{"compound": "CsAg2MnO4", "space_group": "I4/mcm", "method": "ML-DFT-HSE06", "predicted VBM–CBM gap [eV]": 2.47}
{"compound": "orthorhombic MnCaBaS3", "space_group": "Pnma", "method": "ML-DFT-HSE06", "predicted VBM–CBM gap [eV]": 2.79}
{"compound": "monoclinic InTl3Cs4Sb2Cl18", "space_group": "P21/c", "method": "ML-DFT-HSE06", "predicted VBM–CBM gap [eV]": 2.98}
{"compound": "tetragonal Ga2CoN3", "space_group": "P-4m2", "method": "ML-DFT-HSE06", "predicted VBM–CBM gap [eV]": 1.12}
{"compound": "Cs2CdBr4", "space_group": "P21/c", "method": "ML-DFT-HSE06", "predicted VBM–CBM gap [eV]": 4.47}
{"compound": "La3YSe4Br3Cl", "space_group": "Pbca", "method": "ML-DFT-HSE06", "predicted VBM–CBM gap [eV]": 2.94}
{"compound": "monoclinic Cd5OS4", "space_group": "P21", "method": "ML-DD-RSH-CAM with spin-orbit coupling", "predicted VBM–CBM gap [eV]": 2.42}
{"compound": "triclinic N11H11BF2O3P", "space_group": "P-1", "method": "ML-DFT-HSE06", "predicted VBM–CBM gap [eV]": 5.41}